Learned estimates of DFT results (not first-principles results):

Formula; Symmetry; Case; Method; Result
Y2In3SbMo2O15; I41/a; -; ML-r²SCAN; estimated energy band gap 1.6 eV
Hf2Zr2Zn3GaPt16; P-42m; -; ML-r²SCAN; bulk modulus K 221 GPa
Sr2SiS4; P21/m; (10-1) surface, from the bulk band edges; ML-r²SCAN; ionisation energy 4.7 eV
Cd2Pt(10-13) surface; P63/mmc; -; ML-r²SCAN; γ_surf 0.9 J/m2
HfAl7; Fm-3m; -; ML-r²SCAN; shear modulus of elasticity 36 GPa
Sc4SiC2(10-12) surface; P63/mmc; -; ML-r²SCAN; work function φ 3.0 eV
SrCa2BiP; R-3c; -; ML-r²SCAN; bulk modulus K 35 GPa
PdTa6Rh5; Immm; -; ML-r²SCAN; plasma frequency ωp 6.3 eV